Output of a DFT surrogate for known or invented materials:

crystal	symmetry	theory	result
ScIn6Ir2Pb	P3	ML-DFT-r2SCAN	ħω_p (r²SCAN) 3.19 eV
orthorhombic Sc₁₂TaMn₃Ru₁₁Rh	Fmmm	ML-DFT-r2SCAN	plasma energy ħω_p 3.55 eV
rhombohedral Ba₄Al₂IrPt₆Au₈	R3m	ML-DFT-r2SCAN	plasma energy ħω_p 2.75 eV
Pd3InGa2	Ibam	ML-DFT-r2SCAN	plasma energy ħω_p 5.05 eV
orthorhombic Ca₂Cu₅Zn₄	Fmmm	ML-DFT-r2SCAN	plasma energy ħω_p 5.13 eV
hexagonal Cu₆ZnIn	P6̄m2	ML-DFT-r2SCAN	plasma energy ħω_p 7.80 eV
Nb6SnB2Mo3Rh	P21	ML-DFT-r2SCAN	plasma energy ħω_p 2.28 eV
orthorhombic CuGeTiTe₃	Cmcm	ML-r2SCAN+rVV10	plasma energy ħω_p 1.67 eV
tetragonal Ba₂Pt₄AgGe₃	P4̄m2	ML-DFT-r2SCAN	plasma energy ħω_p 4.19 eV
cubic SrCuRh₄O₈	I4̄3m	ML-DFT-r2SCAN	plasma energy ħω_p 0.92 eV
rhombohedral ScYSb₂	R3̄m	ML-r2SCAN+rVV10	plasma energy ħω_p 2.50 eV
orthorhombic Zr₂Au₄Al₃	Cmce	ML-DFT-r2SCAN	plasma energy ħω_p 3.04 eV